Surrogate-model predictions

At the surrogate DFT-HSE06 level, a carbon substitutional on sulfur adjacent to a calcium substitutional on tungsten in tungstenite (WS2) (space group P6_3/mmc) (remark: shallow levels aren't counted) shows a transition level above valence band (-1/-2) of 0.98 eV. At the surrogate DFT-r2SCAN level, tantalum hopping between interstitial positions in β-Si3N4 (q = +1) shows a migration barrier of 1.02 eV. According to ML-DFT-HSE06, a beryllium substitutional on indium adjacent to a tungsten substitutional on indium in monoclinic InGaZnO4 (space group P2/m) (ordered alloy phase) (remark: shallow levels aren't counted) has a transition level above valence band (+2/+1) of 2.45 eV. At the estimated DFT-HSE06 level, a silver substitutional on aluminum adjacent to a zirconium substitutional on aluminum in sapphire (Al2O3) (remark: shallow levels aren't counted) shows a transition level above valence band (-2/-3) of 7.98 eV. At the ML-estimated DFT-r2SCAN level, V_C-mediated Ru_C diffusion in 4H-SiC (q = +1) shows a migration barrier of 4.75 eV. At the ML-predicted DFT-r2SCAN level, platinum hopping between interstitial positions in bixbyite In2O3 (q = +4) shows a migration barrier of 1.78 eV. At the ML-predicted DFT-r2SCAN level, zirconium hopping between interstitial positions in wurtzite GaN (q = +4) shows a migration barrier of 1.69 eV. According to ML-predicted DFT-HSE06, chromium in an interstitial position adjacent to a silicon interstitial in diamond cubic Si (space group Fd-3m) has a binding energy (positive if they attract) (Cr_i(+1) + Si_i(-1) → Cr_i–Si_i(0)) of 2.24 eV. According to ML-estimated DFT-HSE06, a titanium substitutional on hafnium adjacent to nickel in an interstitial position in monoclinic HfO2 has a binding energy (positive if they attract) (Fermi level at mid-gap) of 0.41 eV. At the estimated DFT-HSE06 level, a tungsten substitutional on zirconium adjacent to hydrogen in an interstitial position in monoclinic ZrO2 (space group P2_1/c) (remark: shallow levels aren't counted) shows a transition level above valence band (+1/0) of 3.62 eV. At the ML-predicted DFT-r2SCAN level, hydrogen hopping between interstitial positions in α-quartz SiO2 (q = +1) shows a migration barrier of 0.41 eV. At the ML-DFT-r2SCAN level, F migration by the vacancy mechanism in ZnTe (space group F-43m) (zinc-blende, on Te's site, paired with a vacancy of Te, charge +3) shows a migration barrier of 1.36 eV. According to ML-estimated DFT-HSE06, an aluminum substitutional on boron adjacent to a hafnium substitutional on boron in h-BN (space group P6_3/mmc) has a binding energy (positive if they attract) (between neutral defects) of 0.66 eV. According to estimated DFT-HSE06, Ga on O's site next to P on O's site in rutile GeO2 (space group P42/mnm) (remark: shallow levels aren't counted) has a transition level below conduction band (-1/-2) of 0.28 eV. At the estimated DFT-HSE06 level, a silver substitutional on gallium adjacent to a silver substitutional on gallium in cubic GaAs (remark: shallow levels aren't counted) shows a transition level above valence band (-1/-2) of 0.45 eV. At the estimated DFT-HSE06 level, a copper substitutional on calcium adjacent to a silicon substitutional on calcium in cubic CaF2 (remark: shallow levels aren't counted) shows a transition level above valence band (+1/-1) of 6.65 eV.